Estimated by a model fitted to DFT

We ran ML-estimated HSE06 on the O–Bi complex (O_{C}–Bi_{Si}) in 3C-SiC (F-43m, no. 216) (remark: shallow levels aren't counted) and found that its transition level above valence band (+3/+2) is 0.54 eV.

When the F–Be complex (F_{O}–Be_{Zr}) in ordered Hf0.5Zr0.5O2 (Pc, no. 7) (ordered alloy) is calculated with ML-HSE06 (remark: shallow levels aren't counted), the transition level above valence band (+1/-1) is 1.13 eV.

When vanadium (V, which isn't a vacancy) on C's site next to interstitial Mn in C (Fd-3m) is calculated with ML-HSE06 (remark: shallow levels aren't counted), the transition level above valence band (+1/0) is 3.06 eV.

When the K–C complex (K_{i}–C_{O}) in baddeleyite (ZrO2) is calculated with surrogate HSE06 (remark: shallow levels aren't counted), the transition level above valence band (+5/+4) is 2.67 eV.

When Y on Ga's site next to interstitial Fe in β-Ga2O3 (C2/m) is calculated with ML-estimated HSE06 (remark: shallow levels aren't counted), the transition level above valence band (+2/+1) is 2.07 eV.

We ran ML-predicted HSE06 on the Si–Nb complex (Si_{Ca}–Nb_{Ca}) in cubic CaF2 (remark: shallow levels aren't counted) and found that its transition level above valence band (+4/+3) is 3.63 eV.

When the Sr–Sn complex (Sr_{Mg}–Sn_{Mg}) in periclase (MgO) is calculated with ML-HSE06 (remark: shallow levels aren't counted), the transition level above valence band (-1/-2) is 6.49 eV.

When the Be–Cl complex (Be_{i}–Cl_{P}) in zincblende InP (F-43m, no. 216) is calculated with ML-predicted HSE06 (remark: shallow levels aren't counted), the transition level above valence band (+2/0) is 1.2 eV.

When the Hf–B complex (Hf_{Si}–B_{Si}) in quartz (SiO2) (P3_221, no. 154) is calculated with ML-predicted HSE06 (remark: shallow levels aren't counted), the transition level above valence band (0/-1) is 2.1 eV.

When the C–Cu complex (C_{i}–Cu_{Sc}) in cubic Sc2O3 (Ia-3, no. 206) is calculated with ML-predicted HSE06 (remark: shallow levels aren't counted), the transition level above valence band (-3/-4) is 4.9 eV.

When the Re–As complex (Re_{Si}–As_{Si}) in sinoite (Si2N2O) is calculated with ML-predicted HSE06 (remark: shallow levels aren't counted), the transition level above valence band (+3/+2) is 0.24 eV.

We ran ML-HSE06 on O on In's site next to interstitial Ni in bixbyite In2O3 (Ia-3) (remark: shallow levels aren't counted) and found that its transition level above valence band (+3/+2) is 0.97 eV.

We ran surrogate HSE06 on the Re–Mg complex (Re_{Si}–Mg_{Si}) in diamond cubic Si (remark: shallow levels aren't counted) and found that its transition level above valence band (+1/0) is 0.99 eV.

When the Fe–vacancy complex (Fe_{i}–V_{Al}) in w-AlN is calculated with ML-estimated HSE06 (remark: shallow levels aren't counted), the transition level above valence band (-1/-2) is 3.19 eV.

When the Cd–Ag complex (Cd_{In}–Ag_{Zn}) in InGaZnO4 (P2/m, no. 10) (ordered alloy) is calculated with ML-HSE06 (remark: shallow levels aren't counted), the transition level above valence band (-1/-2) is 1.39 eV.

We ran ML-predicted HSE06 on the Fe–Sc complex (Fe_{i}–Sc_{Ga}) in CuAu-I ordered In0.5Ga0.5As (ordered alloy) (remark: shallow levels aren't counted) and found that its transition level above valence band (+1/0) is 0.59 eV.

When the Ga–Na complex (Ga_{i}–Na_{Ga}) in hexagonal GaN is calculated with surrogate HSE06 (remark: shallow levels aren't counted), the transition level above valence band (+2/+1) is 0.1 eV.

We ran estimated HSE06 on the Mg–C complex (Mg_{Y}–C_{O}) in cubic Y2O3 (remark: shallow levels aren't counted) and found that its transition level above valence band (-2/-3) is 4.36 eV.

We ran ML-predicted HSE06 on Ba on Hf's site next to Ni on Hf's site in monoclinic HfO2 (P21/c) (remark: shallow levels aren't counted) and found that its transition level above valence band (-2/-3) is 2.37 eV.

We ran surrogate HSE06 on the Si–Sb complex (Si_{O}–Sb_{La}) in A-type La2O3 (remark: shallow levels aren't counted) and found that its transition level above valence band (+8/+6) is 1.65 eV.

When the vacancy–Ba complex (V_{Si}–Ba_{Si}) in beta-Si3N4 (P6_3/m, no. 176) is calculated with ML-predicted HSE06 (remark: shallow levels aren't counted), the transition level above valence band (+2/+1) is 0.14 eV.

We ran ML-predicted HSE06 on the Si–Al complex (Si_{Sn}–Al_{Sn}) in cassiterite (SnO2) (remark: shallow levels aren't counted) and found that its transition level above valence band (+2/+1) is 0.07 eV.

When the Sc–Ni complex (Sc_{Al}–Ni_{Al}) in theta-Al2O3 is calculated with ML-HSE06 (remark: shallow levels aren't counted), the transition level above valence band (+1/0) is 0.69 eV.

We ran ML-HSE06 on the C–Br complex (C_{Ti}–Br_{O}) in anatase TiO2 (remark: shallow levels aren't counted) and found that its transition level above valence band (+3/+1) is 1.2 eV.